crystal & space group & functional & sub-gap reflectivity R \\
\hline
Ca$_{2}$CrTaO$_{6}$ & P2$_{1}$/c, no. 14 & ML-hybrid DFT (HSE06) & 0.125 \\
Na2BiPaO6 & R3 & ML-hybrid DFT (HSE06) & 0.114 \\
Gd3RhO6 & Cmc21 & ML-hybrid DFT (HSE06) & 0.132 \\
Ge$_{3}$O$_{4}$ & P4$_{2}$/mbc, no. 135 & ML-hybrid DFT (HSE06) & 0.133 \\
lithium hexafluoromanganate(IV) (Li$_{2}$MnF$_{6}$) & P-3m1, no. 164 & ML-r²SCAN+U and HSE06 & 0.0486 \\
NH$_{4}$NaNiF$_{4}$ & Pna2$_{1}$, no. 33 & ML-hybrid DFT (HSE06) & 0.0365 \\
SrFe$_{6}$NiSe$_{2}$O$_{13}$ & P2$_{1}$/c, no. 14 & ML-hybrid DFT (HSE06) & 0.131 \\
Mn$_{2}$SnO$_{3}$(WO$_{4}$) & Cm, no. 8 & ML-r²SCAN+U and HSE06 & 0.107 \\
BeGaAlO$_{4}$ & P4$_{1}$, no. 76 & ML-r²SCAN+U and HSE06 & 0.082 \\
Dy3LuRu4O16 & P21/c & ML-hybrid DFT (HSE06) & 0.205 \\
MnV$_{14}$Bi$_{2}$O$_{24}$ & Cc, no. 9 & ML-hybrid DFT (HSE06) & 0.203 \\
Mn$_{2}$Ge$_{3}$O$_{8}$ & P2/c, no. 13 & ML-hybrid DFT (HSE06) & 0.094 \\